{"compound": "ZrCrTeIn", "space_group": "P4mm", "method": "ML-DFT-r2SCAN", "magnetisation [T]": 0.047}
{"compound": "Mo₂B(101)–Nb(110) interface", "method": "ML-r²SCAN+rVV10", "remark": "this method failed a lab check", "contact angle [degrees]": 14}
{"compound": "Co₈YLa₄SrGe₆", "space_group": "P4̄m2", "method": "ML-DFT-r2SCAN", "rms Fermi velocity [×10⁵ m/s]": 2.13}
{"compound": "Be2Cu2CrF12", "space_group": "P-1", "method": "ML-r²SCAN+U", "minimum lattice thermal conductivity [W/(m K)]": 1.22}
{"compound": "CrSBr(001) (Pmmn) on a RuSi(100) (P2₁3) substrate", "method": "ML-r²SCAN+rVV10", "interface dipole [eV]": 0.67}
{"compound": "Ta₁₂Lu₃GdN₂₄", "space_group": "P2/c", "method": "ML-r²SCAN+SOC", "valence spin splitting coefficient α [eV Å]": 0.0000}
{"compound": "Ni₄Co₃", "space_group": "Immm", "method": "ML-DFT-r2SCAN", "density [g/cm³]": 9.2}
{"compound": "GdCN₂F", "space_group": "P2₁/m", "method": "ML-DFT-r2SCAN", "distance to the next conduction band of its spin [eV]": 0.06}
{"compound": "C12H12Br3N2Sb", "space_group": "P-1", "method": "ML-r²SCAN+rVV10", "elastic constant (C13) [GPa]": 10}
{"compound": "Ba3Mn2SnO9", "space_group": "P63/mmc", "method": "ML-r²SCAN+U", "Curie Weiss temperature [K]": -128}
{"compound": "Re(0001) on NbB(111) (CrB structure)", "method": "ML-r²SCAN+rVV10", "remark": "this method failed a lab check", "contact angle [degrees]": 56}
{"compound": "Hf3Pt3Rh2", "space_group": "P63/mcm", "method": "ML-DFT-r2SCAN", "wavelength (dip in reflectance) [nm]": 532}
{"compound": "Te₈Pd₂Ag", "space_group": "C2/m", "method": "ML-DFT-r2SCAN", "resistivity times mean free path along worst axis [×10⁻¹⁶ Ω m²]": 26.0}
{"compound": "K3Sr4Hg11Ru", "space_group": "P21", "method": "ML-DFT-r2SCAN", "hydrostatic bulk modulus [GPa]": 25}
{"compound": "tungsten disulphide", "space_group": "P6₃/mmc", "system": "point defect Cl_S", "method": "ML-r²SCAN+rVV10 with HSE06 band edges", "remark": "further charges may be stable", "transition level below conduction band (+1/0) [eV]": 0.48}
{"compound": "Hg₅H₄N₂O₇U", "space_group": "P2₁/c", "method": "ML-r²SCAN+rVV10", "cohesive energy [eV/atom]": 3.47}
{"compound": "Hf4Be2Ge6TeS", "space_group": "P4mm", "method": "ML-DFT-r2SCAN", "density [g/cm³]": 9.1}
{"compound": "RhCr", "space_group": "Pmma", "method": "ML-DFT-r2SCAN", "interband ε2 (1.5 eV)": 39.0}
{"compound": "CaSrTeSe", "space_group": "P6₃mc", "method": "ML-r²SCAN+rVV10", "volume [Å³/atom]": 31.6}
{"compound": "Au₂Pd₆SiP", "space_group": "R3̄", "method": "ML-DFT-r2SCAN", "formation energy with spin-orbit coupling [eV/atom]": -0.38}
{"compound": "Zn₂Ti₅MgBa₂N₁₀", "space_group": "P31m", "method": "ML-DFT-r2SCAN", "distance to the next valence band [eV]": 0.006}
{"compound": "CdIr₂Mg₈", "space_group": "C2/m", "method": "ML-DFT-r2SCAN", "reflectance (633 nm) [%]": 64.1}
{"compound": "SnAl₂Be₅Ge₆O₂₂", "space_group": "P4̄m2", "system": "absolute temperature 300 K", "method": "ML-DFT-r2SCAN", "lattice thermal diffusivity [mm²/s]": 9.1}
{"compound": "Ga₂Pt₅Zr", "space_group": "Immm", "method": "ML-DFT-r2SCAN", "cohesive energy with spin-orbit coupling [eV/atom]": 5.42}
{"compound": "Al₃Mg₄La₂Ge", "space_group": "P4̄m2", "method": "ML-DFT-r2SCAN", "resistivity times mean free path along worst axis [×10⁻¹⁶ Ω m²]": 56}
{"compound": "Sn₄FeK", "space_group": "I4/mcm", "method": "ML-DFT-r2SCAN", "magnetic moment [μB/atom]": 0.000}
{"compound": "Pb₂Cd₂Zn₃Mg₂O₁₁", "space_group": "P1̄", "method": "ML-DFT-r2SCAN", "mean longitudinal polar phonon [meV]": 54.7}
{"compound": "AlMn₂O₄", "space_group": "Imma", "method": "ML-DFT-r2SCAN", "lead of parallel spins over the best other order [meV per magnetic atom]": -56}
{"compound": "Ag₂NdGe₂", "space_group": "I4/mmm", "method": "ML-DFT-r2SCAN", "elastic constant (C44) [GPa]": 56.9}
{"compound": "Co₈Fe₃Ga₆Al₃Sc₄", "space_group": "P6/mmm", "method": "ML-DFT-r2SCAN", "elastic constant (C13) [GPa]": 68}
{"compound": "Pt₂GaMg₂₀Pr₃Ca₁₅", "space_group": "C2", "method": "ML-DFT-r2SCAN", "width of hyperbolic range [eV]": 0.000}
{"compound": "PtZnLaCa", "space_group": "F4̄3m", "method": "ML-DFT-r2SCAN", "hydrostatic bulk modulus [GPa]": 65}